Surrogate-model predictions for known or invented materials.

| formula | space group | method | electron effective mass [m_e] |
|---|---|---|---|
| Ba₈Ca₂V₆O₂₅ | P3 | ML-r2SCAN | 15.5 |
| potassium fluoride | Pbcm | ML-r2SCAN+rVV10 | 0.54 |
| Ca2PbO4 | Fd-3m | ML-r2SCAN | 0.34 |
| bismuth monochloride | C2/m | ML-r2SCAN+rVV10 | 0.250 |
| Cs₃InO₃ | P1̄ | ML-r2SCAN+rVV10 | 0.41 |
| C₄H₁₀CuIN₂ | C2/m | ML-r2SCAN+rVV10 | 0.98 |
| Lu5MgSc5SiO18 | Cm | ML-r2SCAN | 1.56 |
| TiHSeCl | R3m | ML-r2SCAN+rVV10 | 1.47 |